Estimates, from a fitted model

ML-estimated heat conductivity [W/(m K)]
W0.02Nb0.98OsP is 9.0
PrTa14S2 is 4.97
CdSnN2O6 is 1.86
PdFe2La4S4O6 is 2.56
Sc0.04Al1.96O3 is 16.7
Ru2Cd2Ca is 14.3
NbPr3O7 is 0.93
Cu2Sn3 is 46.1
Al2Ge5As is 12.6
P21/c La3Si2As4 is 1.98
ErSr4B3O10 is 1.56
CaH2S2 is 7.1
Cu0.55Ag0.4InS0.06Te1.94 is 1.38
Ti3SnDyLiS9 is 0.74
R-3 NI2.97Br0.03 is 0.99
Ti2CoTe5 is 1.48
K2TiI2Br4 is 0.51
Ag5RbTe3 is 0.193
ScAgTe2 is 1.00
Nb0.909B0.5Si1.5 is 29.9
CoGdSb is 3.66
Si3Ta1.113V2.597O0.22 is 8.2
Pnma Mg2Ag3S4 is 0.57
MoEuGaYbO6 is 3.47
Zn36Ni8Al5 is 66
Al3TaO7 is 3.83
SrCs3I5 is 0.61
In2NdIO4 is 2.56
LiPrS2 is 1.73
RuAs0.8Ga1.2 is 6.3
Hf3SiIrO10 is 3.68
Pb0.7Sn0.3S is 0.69